{"formula": "Ta2Ba2O7", "sg": "Imma", "xc": "ML-HSE", "predicted band gap [eV]": 4.30}
{"formula": "Cr4H28C35Cl4O7", "sg": "Pmma", "xc": "ML-HSE", "predicted band gap [eV]": 1.85}
{"formula": "Zn3Y3Si2SbO14", "sg": "P-1", "xc": "ML-GW (G0W0 from r2SCAN)", "predicted band gap [eV]": 5.90}
{"formula": "GaNbCo2", "sg": "I4/mcm", "xc": "ML-HSE", "predicted band gap [eV]": 0.00}
{"formula": "Mo2Mg2C3", "sg": "P63/mmc", "xc": "ML-HSE", "predicted band gap [eV]": 0.00}
{"formula": "Li2SbSe3", "sg": "P-1", "xc": "ML-HSE", "predicted band gap [eV]": 1.96}
{"formula": "PaK2SbO6", "sg": "Fm-3m", "xc": "an ML model of an optimally tuned hybrid with spin-orbit coupling", "predicted band gap [eV]": 5.89}
{"formula": "K2U3CuC2I3O12", "sg": "Pccm", "xc": "ML-HSE", "predicted band gap [eV]": 2.12}
{"formula": "Cu5NiK", "sg": "Pna21", "xc": "ML-HSE", "predicted band gap [eV]": 0.00}
{"formula": "BiScTe3", "sg": "R3m", "xc": "ML-HSE", "predicted band gap [eV]": 1.26}
{"formula": "ZrScKO4", "sg": "Pmmm", "xc": "ML-GW (G0W0 from r2SCAN)", "predicted band gap [eV]": 5.88}
{"formula": "BiNpLiP8S24", "sg": "Cm", "xc": "ML-HSE", "predicted band gap [eV]": 2.18}
{"formula": "K4As4O12·2H2O", "sg": "P-1", "xc": "ML-HSE", "predicted band gap [eV]": 5.74}
{"formula": "AgCu6Pd", "sg": "Pmc21", "xc": "ML-HSE", "predicted band gap [eV]": 0.00}
{"formula": "AuNaP2O7", "sg": "P21/c", "xc": "ML-HSE", "predicted band gap [eV]": 3.65}
{"formula": "K3IBrCl", "sg": "P21/m", "xc": "ML-HSE", "predicted band gap [eV]": 5.04}
{"formula": "BTaC6", "sg": "P42/mcm", "xc": "ML-HSE", "predicted band gap [eV]": 0.00}
{"formula": "PaMnSi2O8", "sg": "I-4m2", "xc": "ML-HSE", "predicted band gap [eV]": 1.46}
{"formula": "TaAlYb2O6", "sg": "P21/c", "xc": "ML-HSE", "predicted band gap [eV]": 1.64}
{"formula": "C10H11V3O5", "sg": "P-1", "xc": "ML-HSE", "predicted band gap [eV]": 2.81}
{"formula": "Ga2LiSbTe2", "sg": "I-4m2", "xc": "ML-HSE", "predicted band gap [eV]": 1.27}
{"formula": "Pa4Rh2Ag", "sg": "Fd-3m", "xc": "ML-HSE", "predicted band gap [eV]": 0.00}
{"formula": "SrSe2O7", "sg": "P31", "xc": "ML-HSE", "predicted band gap [eV]": 5.36}
{"formula": "Si7Ge5BAs3", "sg": "I4/mmm", "xc": "ML-GW (G0W0 from r2SCAN)", "predicted band gap [eV]": 1.03}
{"formula": "Zn2MgO3", "sg": "R3m", "xc": "ML-HSE", "predicted band gap [eV]": 3.07}
{"formula": "TlKSiSe3", "sg": "C2/m", "xc": "ML-HSE", "predicted band gap [eV]": 2.48}
{"formula": "Ce3LiRb3C4O12F5", "sg": "P3m1", "xc": "ML-HSE", "predicted band gap [eV]": 4.36}
{"formula": "C12H12N4NiO4", "sg": "Fddd", "xc": "ML-HSE", "predicted band gap [eV]": 3.72}
{"formula": "Cs2KBi", "sg": "P63/mmc", "xc": "ML-GW (G0W0 from r2SCAN)", "predicted band gap [eV]": 0.83}
{"formula": "GeAs2Te2O2", "sg": "R-3m", "xc": "ML-HSE", "predicted band gap [eV]": 0.56}
{"formula": "Hg3As4O8", "sg": "Pm", "xc": "ML-HSE", "predicted band gap [eV]": 2.63}
{"formula": "beta-silver selenide", "xc": "ML-HSE", "predicted band gap [eV]": 0.12}